Task: estimate the ML-PBEsol result for the (301) Sc5Si4 surface (space group Pnma).
Answer: E_vac − E_F 3.6 eV